Compound  Symmetry  Method  Remark  Result
Ba5(PO4)3I  P63/m  ML-r²SCAN  -  single-crystal elastic constant C11 93 GPa
As1 B3 Mn4 S15 Te5 V12  C2/m  ML-r²SCAN  -  interband imaginary permittivity ε″ at 0.5 eV 11.7
PdSeI  P42/mmc  ML-r2SCAN+rVV10  -  width of the energy range where the principal components of Re ε differ in sign 1.133 eV
Ba6 Cl2 I1 N3  P-3m1  ML-r²SCAN  -  estimated band gap including spin-orbit coupling 1.17 eV
Ca1 Co6 O8  Fm-3m  ML-r²SCAN  -  maximum local magnetic moment 2.52 μB
Ca1 Li1 Sb1  F-43m  ML-r²SCAN  -  single-crystal elastic constant C11 61 GPa
PtGaW3Se8  R3m  ML-r²SCAN  -  phonon free energy at 298 K -19 meV per atom
ScIn3 on Si(001)  -  ML-r2SCAN with HSE06 band edges  this method failed a lab check  Schottky barrier to the valence band 1.03 eV